Estimates for ideal, clean interfaces

## Al(111) on Dy<sub>2</sub>O<sub>2</sub>Te(103)
surrogate r²SCAN+rVV10 results
remark: this method failed a lab check: work of separation
work of separation: 0.99 J/m²

## Mo<sub>3</sub>Ge(100) on BaAg<sub>5</sub>(0001)
surrogate r²SCAN+rVV10 results
work of separation: 2.51 J/m²

## Nb<sub>3</sub>B<sub>4</sub>(001) on Hf<sub>3</sub>Ge<sub>2</sub>(100)
surrogate r²SCAN+rVV10 results
work of separation: 4.14 J/m²

## Ta<sub>2</sub>Ni(110) on Hf<sub>3</sub>AlN(010)
surrogate r²SCAN+rVV10 results
work of separation: 4.7 J/m²

## Hf<sub>5</sub>Ge<sub>3</sub>(10-10) on Ba<sub>3</sub>SnO(110)
surrogate r²SCAN+rVV10 results
work of separation: 1.51 J/m²

## SiS<sub>2</sub>(100) on Sr<sub>3</sub>V<sub>2</sub>O<sub>8</sub>(0001)
surrogate r²SCAN+rVV10 results
work of separation: 0.2 J/m²

## cubic La(100) on K<sub>2</sub>Te(110)
surrogate r²SCAN+rVV10 results
remark: this method failed a lab check: work of separation
work of separation: 0.61 J/m²

## ScPt<sub>3</sub>(110) on MgAl<sub>2</sub>O<sub>4</sub>(100)
surrogate r²SCAN+rVV10 results
remark: this method failed a lab check: work of separation
work of separation: 2.18 J/m²

## NiB(010) on ZrTe(10-10)
surrogate r²SCAN+rVV10 results
work of separation: 0.84 J/m²

## Ti<sub>2</sub>Se(100) on cubic CuI(110)
surrogate r²SCAN+rVV10 results
remark: this method failed a lab check: work of separation
work of separation: 1.48 J/m²

## LaMg(111) on Ba<sub>2</sub>ZnAs<sub>2</sub>(010)
surrogate r²SCAN+rVV10 results
remark: this method failed a lab check: work of separation
work of separation: 0.97 J/m²

## ZrAl<sub>3</sub>(001) on Nb<sub>5</sub>Te<sub>4</sub>(110)
surrogate r²SCAN+rVV10 results
work of separation: 1.25 J/m²

## AgScO<sub>2</sub>(01-12) on TaON(11-1)
surrogate r²SCAN+rVV10 results
work of separation: 1.69 J/m²

## CrB(010) on ScTe(10-11)
surrogate r²SCAN+rVV10 results
work of separation: 3.26 J/m²

## HfTe<sub>2</sub>(0001) on TaAs(103)
surrogate r²SCAN+rVV10 results
work of separation: 0.39 J/m²

## Bi<sub>2</sub>Te<sub>2</sub>Se(0001) on MgCl<sub>2</sub>(0001)
surrogate r²SCAN+rVV10 results
work of separation: 0.17 J/m²